{"formula": "TiAl (101) [P4/mmm]/PbZrO₃ (011) [Pbam]", "xc": "ML-r2SCAN+rVV10", "remark": "this method failed a lab check", "work of separation per unit area [J m-2]": 1.91}
{"formula": "orthorhombic ZnIr₂Zr₂", "sg": "Immm, No. 71", "xc": "ML-DFT-r2SCAN", "shear modulus [GPa]": 47.6}
{"formula": "C6H15F4NS", "sg": "P-1", "xc": "ML-r2SCAN+rVV10", "ΔEf [eV per atom]": -0.54}
{"formula": "amorphous 83ZrO₂·17P₂O₅", "xc": "ML-r2SCAN with HSE06's shift", "remark": "a learned potential made the glass; this method failed a lab check", "estimated optical band gap Eg from the Tauc plot [eV]": 5.33}
{"formula": "La2MnO4", "sg": "Pnma", "xc": "ML-DFT-r2SCAN", "orientation-averaged linear expansion coefficient α(300 K) [10⁻⁶/K]": 7.8}
{"formula": "In₀.₅₆₂₅Al₀.₄₃₇₅As/Al₀.₅Ga₀.₅As₀.₁₂₅Sb₀.₈₇₅ heterojunction, coherently strained to (001)-oriented GaSb", "xc": "ML-HSE06+SOC", "remark": "this method failed a lab check", "barrier height for holes going from the first layer to the second layer [eV]": -0.43}
{"formula": "monoclinic Cu₆K₄O₅", "sg": "P2₁/c, No. 14", "xc": "ML-r2SCAN+U", "ΔEf [eV per atom]": -1.02}
{"formula": "LaH2 on Ga2AsP(001)", "xc": "ML-DFT-r2SCAN", "interface energy E_int [J m-2]": -0.84}
{"formula": "Tl₃Nb deposited on amorphous ZrO₂, with 2 O/nm² at the interface", "xc": "ML-DFT-r2SCAN", "remark": "a learned potential made the glass; this method failed a lab check", "effective work function [eV]": 4.20}
{"formula": "orthorhombic GaAgTeSe", "sg": "I2₁2₁2₁, No. 24", "case": "interstitial hydrogen atom (Hᵢ)", "xc": "an ML model of the study of a defect (r2SCAN+rVV10, against HSE06's band edges, with one trapped carrier's self-interaction removed)", "remark": "further charges may be stable", "energy of formation of the defect with the Fermi energy at the gap centre, in the growth limit that favours it [eV]": 1.62}
{"formula": "amorphous Zn86Co9Sn5 oxide", "xc": "ML-DFT-r2SCAN", "remark": "a learned potential made the glass", "static relative permittivity εr": 12.8}
{"formula": "monoclinic Be₂Ge₂SbAs₃", "sg": "C2, No. 5", "xc": "ML-DFT-r2SCAN", "clamped-ion permittivity ε∞ computed with the r2SCAN functional": 12.5}
{"formula": "La2Zn2As3", "sg": "C2/m", "case": "As vacancy", "xc": "ML-r2SCAN with HSE06 band edges", "remark": "further charges may be stable", "charge-state transition level (0/+) referenced to the VBM [eV]": 0.49}
{"formula": "BiSb7Se4S24", "sg": "P-3m1", "xc": "ML-r2SCAN+rVV10", "remark": "without LO-TO splitting", "highest phonon wavenumber at q = 0 (without LO–TO splitting) [cm^-1]": 398}
{"formula": "CsZn4(BO3)3", "sg": "P2/c", "case": "(100) surface", "xc": "ML-DFT-r2SCAN", "surface energy γ [J m-2]": 0.54}
{"formula": "amorphous 30.7Ta₂O₅·43.1SiO₂·26.1TiO₂", "xc": "ML-DFT-r2SCAN", "remark": "a learned potential made the glass", "E_form [eV per atom]": -2.92}
{"formula": "orthorhombic Ba₄SiIrO₈", "sg": "Cmmm, No. 65", "xc": "ML-DFT-r2SCAN", "ΔEf [eV per atom]": -2.61}
{"formula": "cubic La₂BaO₄", "sg": "Fd-3m, No. 227", "case": "substitutional magnesium on the lanthanum site (MgLa)", "xc": "ML-DFT-HSE06", "remark": "further charges may be stable", "acceptor ionization energy (−/0) [eV]": 0.88}
{"formula": "MoO₂ (010) [P2₁/c]/CuAu (101) [P4/mmm]", "xc": "ML-r2SCAN+rVV10", "remark": "this method failed a lab check", "work of separation per unit area [J m-2]": 1.05}
{"formula": "tetragonal CdAl₃GeSbSe₂", "sg": "P-4, No. 81", "xc": "ML-DFT-r2SCAN", "orientation-averaged linear expansion coefficient α(300 K) [10⁻⁶/K]": 6.2}
{"formula": "Co on H-terminated diamond (111)", "xc": "ML-DFT-r2SCAN", "interface energy E_int [J m-2]": 2.00}
{"formula": "MgCd3S4", "sg": "P-43m", "xc": "ML-r2SCAN+rVV10, without spin-orbit coupling, over all directions", "electron band mass [m0]": 0.211}
{"formula": "amorphous 54.7SiO₂·25.7GeO₂·11.7La₂O₃·7.8ZrO₂", "xc": "ML-r2SCAN with HSE06's shift", "remark": "a learned potential made the glass; this method failed a lab check", "estimated optical band gap Eg from the Tauc plot [eV]": 5.97}
{"formula": "cubic Rh₅CoNb₂", "sg": "Im-3m, No. 229", "xc": "ML-DFT-r2SCAN", "ΔEf [eV per atom]": -0.43}
{"formula": "(101) orthorhombic LiK₃As₂O₇ surface", "sg": "C222₁, No. 20", "case": "from the bulk band edges", "xc": "ML-DFT-r2SCAN", "ionization potential [eV]": 5.95}
{"formula": "YGe on GaP (001)", "xc": "ML-DFT-r2SCAN", "interface energy E_int [J m-2]": -0.39}
{"formula": "nowackiite (Zn₃Cu₆As₄S₁₂)", "case": "zinc antisite on the copper site (ZnCu), under the most favorable growth conditions for the defect", "xc": "ML-r2SCAN with HSE06 band edges", "remark": "further charges may be stable", "formation energy ΔEf with the Fermi level at the center of the bandgap [eV]": 0.86}
{"formula": "rhombohedral MgCs₂SiO₄", "sg": "R-3m, No. 166", "xc": "ML-DFT-HSE06", "electronic contribution to the dielectric constant": 2.76}
{"formula": "monoclinic ScSe₅N₆", "sg": "C2/m, No. 12", "xc": "ML-DFT-PBEsol", "bulk modulus [GPa]": 37.2}
{"formula": "monoclinic YAs₃O₉", "sg": "P2₁/m, No. 11", "xc": "ML-DFT-HSE06", "estimated E_gap [eV]": 5.04}
{"formula": "triclinic TlC₃H₂S", "sg": "P-1, No. 2", "xc": "ML-r2SCAN+rVV10", "estimated E_gap [eV]": 1.83}
{"formula": "NaTaO3/Ba0.5Ca0.5ZrO3 on Ca0.5Pb0.5HfO3(001)", "xc": "an ML model of a dielectric-dependent hybrid+SOC", "remark": "this method failed a lab check", "barrier height for holes going from the first layer to the second layer [eV]": 0.45}